Surrogate-model predictions

[ML-predicted r2SCAN+rVV10] Cmcm CaAg(001)/P63/mmc Nd(0001) junction: interface separation energy = 1.45 J m-2
[ML-predicted r2SCAN+rVV10] Fm-3m Cu(111)/Fm-3m Mg2Si(111) junction (remark: this method failed a lab check: work of separation): interface separation energy = 1.74 J m-2